| Crystal | Symmetry | System | Method | Remark | Result |
|---|---|---|---|---|---|
| Mg₂Si (110) on MoO₃ (100) | - | - | ML-r2SCAN+rVV10 with HSE06 band edges | - | valence band discontinuity ΔEv (positive if higher in Mg₂Si) 2.88 eV |
| TaCaAs₂ | R-3m, rhombohedral | - | ML-DFT-PBEsol | - | room-temperature resistivity 66 uOhm cm |
| SrCaAs₂O₇ | C222₁, orthorhombic | - | ML-DFT-r2SCAN | - | electron band mass 0.50 m_0 |
| In3Al13S21 | Cm | - | ML-DFT-r2SCAN | - | enthalpy of formation -1.18 eV/atom |
| β-Ga₁.₂₅Al₀.₇₅O₃/β-AlGa₀.₅In₀.₅O₃ heterostructure on β-Al₀.₇₅Ga₁.₂₅O₃(−201) | - | - | an ML model of a dielectric-dependent hybrid + spin-orbit coupling | this method failed a lab check | valence band discontinuity ΔEv (positive if higher in β-Al₀.₇₅Ga₁.₂₅O₃) -0.43 eV |
| Ga₂Ni₂O₅ | Cm, monoclinic | - | ML-r2SCAN+U+rVV10 | - | enthalpy of formation -1.72 eV/atom |
| PbHg5Zn12Se6S12 | Cm | - | ML-DD-r2SCANH with spin-orbit coupling | - | predicted band gap 1.68 eV |
| CuCa3O4 | Cmmm | - | ML-r2SCAN+U and HSE06 | - | high-frequency dielectric constant ε∞ 3.85 |
| BaAcAgS3 | Cmcm | - | ML-DFT-r2SCAN | - | clamped-ion permittivity ε∞ computed with the r2SCAN functional 5.47 |
| Ta2O5 | P4/n | - | ML-DFT-r2SCAN | - | B0 124 GPa |
| CdBa₂SbO₆(100) surface | Fm-3m, cubic | - | ML-DFT-r2SCAN | - | specific surface energy 0.89 J/m2 |
| melilite-type ZnSr₂Ge₂OS₆(201) surface | - | - | ML-DFT-r2SCAN | - | ionisation energy 5.66 eV |
| CoGdTeO₆ | P6₃22, hexagonal | - | ML-r2SCAN, quasi-harmonic to first order | - | average linear CTE at 300 K (r2SCAN) 4.4 ppm/K |
| Sc₂MgPuBr₉ | C2/m, monoclinic | - | ML-HSE06+D3 | - | predicted band gap 1.33 eV |
| a-BSiYOx (B:Si:Y = 48:47:5) | - | - | ML-r2SCAN+rVV10 | a learned potential made the glass | E 42.9 GPa |
| PtSn₂/SiGe (001) metal-semiconductor junction | - | - | ML-r2SCAN with HSE06 band edges | this method failed a lab check | n-type SBH 0.83 eV |
| amorphous Mg0.7La0.3O1.15 on InP | - | - | ML-r2SCAN with hybrid band edges | a learned potential made the glass; this method failed a lab check | conduction band offset (CBO, Mg₀.₇La₀.₃O₁.₁₅ relative to InP) 2.36 eV |
| a-HfAlZrOx (Hf:Al:Zr = 48:36:16) | - | - | ML-DFT-r2SCAN | a learned potential made the glass | total dielectric constant (electronic + ionic) 16.4 |
| Al₄CuLi₃Si₈O₂₄ | P2, monoclinic | neutral missing O atom, O-rich growth conditions | ML-DFT-r2SCAN | - | E_form 5.31 eV |
| beta-Ca | - | isolated Al solute atom | ML-DFT-r2SCAN | - | heat of solution ΔH_sol from the pure element 0.03 eV |
| CrMoP₃(100) surface | C2/m, monoclinic | - | an ML model of the study of adsorption in HSE06 (starting from r2SCAN's structures) | - | ΔE_ads(CO) at the HSE06 level -1.18 eV |
| In₃Ta₅ | I4/mcm, tetragonal | - | ML-DFT-r2SCAN | - | average linear thermal expansion coefficient at 300 K 8.3 ppm/K |
| Hf₂SrS₅ | P-42₁m, tetragonal | vacancy-mediated Sr self-diffusion, ion charge: 2, path: the easiest | ML-HSE06 on a learned potential's paths | - | migration energy barrier 1.42 eV |
| Fd-3m La2Zr2O7(110) on P63mc ZnO(0001)B, fit 2 | - | - | ML-r2SCAN+rVV10 with HSE06 band edges | - | valence band discontinuity ΔEv (positive if higher in La₂Zr₂O₇) -0.45 eV |